Surrogate-model predictions

ML-r2SCAN+rVV10 run on orthorhombic Ag₃Sn(001)/tetragonal WSi₂(001) interface finished: separation work = 1.83 J/m²
ML-r2SCAN+rVV10 run on tetragonal Zr₂Ni(110)/monoclinic Pd₇Se₂(100) interface finished: separation work = 4.45 J/m²
ML-r2SCAN+rVV10 run on I4/mmm Pa(110) on P-3m1 SrZn2As2(0001) (remark: this method failed a lab check: work of separation) finished: separation work = 2.27 J/m²
ML-r2SCAN+rVV10 run on anti-Ruddlesden-Popper Na₄OI₂(001)/monoclinic TiS₃(001) interface finished: separation work = 0.26 J/m²
ML-r2SCAN+rVV10 run on tetragonal TiH₂(101)/rhombohedral Zr₃O(112̄3) interface finished: separation work = 2.51 J/m²
ML-r2SCAN+rVV10 run on orthorhombic IrGe(001)/rhombohedral HgIn(112̄0) interface finished: separation work = 1.89 J/m²
ML-r2SCAN+rVV10 run on B2 NdCd(111)/monoclinic CaGa₄O₇(100) interface (remark: this method failed a lab check: work of separation) finished: separation work = 3.1 J/m²
ML-r2SCAN+rVV10 run on monoclinic Ni₃Sn₄(001)/orthorhombic FeAl₃Si₂(001) interface finished: separation work = 2.28 J/m²
ML-r2SCAN+rVV10 run on monoclinic TiS₃(001)/tetragonal SnO₂(101) interface finished: separation work = 0.36 J/m²
ML-r2SCAN+rVV10 run on h-YInO₃(101̄0)/stannite-type Cu₂CdGeTe₄(001) interface finished: separation work = 0.78 J/m²
ML-r2SCAN+rVV10 run on face-centered cubic Pd(100)/hexagonal TlInS₂(0001) interface (remark: this method failed a lab check: work of separation) finished: separation work = 1.13 J/m²
ML-r2SCAN+rVV10 run on orthorhombic Ag₃Sn(001)/rhombohedral Bi(011̄2) interface finished: separation work = 0.94 J/m²